According to ML-r2SCAN and r2SCAN+rVV10, ordered Ba3In0.5Ga0.5Te4Br0.5Cl0.5 [I4/mcm] has an ion-clamped dielectric constant of 6.18.
At the ML-HSE06 hybrid DFT level, the (110) WNbLiO6 surface [P-421m] (from the bulk band edges) shows an ionization energy of 8.49 eV.